According to ML-r²SCAN+rVV10 and r²SCAN, Ba₂AsInSe₅ (No. 36) has a piezoelectric voltage constant g33 maximized over crystal orientation of 51 mV m/N.
At the ML-r²SCAN+U and HSE06 level, Al₂Sr₂O₅ (No. 46) shows a piezoelectric voltage constant g33 maximized over crystal orientation of 43 mV m/N.
According to ML-DFT (r2SCAN), Tm₄Rb₅Si₄O₁₆F (No. 82) has a piezoelectric voltage constant g33 maximized over crystal orientation of 11 mV m/N.
According to ML-r²SCAN+rVV10 and r²SCAN, InLaBa₂Se₅ (No. 36) has a piezoelectric voltage constant g33 maximized over crystal orientation of 50 mV m/N.
According to ML-DFT (r2SCAN), Ta2Pd2InSb (I-42d) has a piezoelectric voltage constant g33 maximized over crystal orientation of 7 mV m/N.
At the ML-r²SCAN+U and HSE06 level, SrCFePbO6 (Pc) shows a piezoelectric voltage constant g33 maximized over crystal orientation of 27 mV m/N.
According to ML-DFT (r2SCAN), CdAg₂SiO₄ (No. 31) has a piezoelectric voltage constant g33 maximized over crystal orientation of 162 mV m/N.
According to ML-DFT (r2SCAN), K₂O₂Li₂SeCl₄ (No. 36) has a piezoelectric voltage constant g33 maximized over crystal orientation of 166 mV m/N.